# Values estimated by a neural network for real and hypothetical materials (not calculations)

Calculations on EuBi3B4O12 (C2/c, #15) with ML-DFT (r2SCAN) yield an effective mass of a hole (m*h) of 4.1 m_e. Calculations on CuZnSi2O6 (P-1, #2) with ML-r2SCAN+rVV10, averaged at 300 K yield an average hole effective mass of 10.6 m_e. With ML-r2SCAN+U+rVV10, we obtain for VTiO4 (C2221, #20) an average hole effective mass of 3.23 m_e. Calculations on Ca4O9P2 (P21/c, #14) with ML-DFT (r2SCAN) yield an effective mass of a hole (m*h) of 20.2 m_e. Calculations on NiMn2Ti3Nb6O24 (R3, #146) with ML-r2SCAN+U yield an effective mass of a hole (m*h) of 17.7 m_e. With ML-r2SCAN+rVV10, we obtain for GeB4H17C8ClO (P212121, #19) an effective mass of a hole (m*h) of 12.6 m_e. With ML-r2SCAN+rVV10, we obtain for C20H14O6PdS4 (P-1, #2) an effective mass of a hole (m*h) of 5.7 m_e. Calculations on Rb3AsTe3 (C2/m, #12) with ML-r2SCAN+rVV10 yield an effective mass of a hole (m*h) of 2.28 m_e. With ML-DFT (r2SCAN), we obtain for K2S2O5 (P1) an effective mass of a hole (m*h) of 8.2 m_e. Calculations on Zn2Cd5Mg2S9 (C2, #5) with ML-r2SCAN+rVV10 yield an effective mass of a hole (m*h) of 1.12 m_e. With ML-r2SCAN+rVV10, we obtain for AuCdRbS2 (P4/mmm, #123) an effective mass of a hole (m*h) of 0.72 m_e. Calculations on MnBaGeS4 (Fdd2, #43) with ML-r2SCAN+rVV10 yield an effective mass of a hole (m*h) of 8.7 m_e. With ML-DFT (r2SCAN), we obtain for HfMgTeO6 (P-31c, #163) an effective mass of a hole (m*h) of 4.3 m_e. With ML-DFT (r2SCAN), we obtain for KCuSi2N2H10 (Fdd2) an effective mass of a hole (m*h) of 2.08 m_e. With ML-DFT (r2SCAN), we obtain for PdSrO3 (P63/mmc, #194) an effective mass of a hole (m*h) of 2.56 m_e. With ML-DFT (r2SCAN), we obtain for Nb3Sb(PO4)6 (Amm2) an effective mass of a hole (m*h) of 6.6 m_e.